Machine-learning estimates, not calculations

cubic LaTe(100) deposited on rhombohedral NaErS2(0001)
functional: estimated r2SCAN+rVV10
remark: this method failed a lab check: work of separation
work of separation: 0.74 J/m²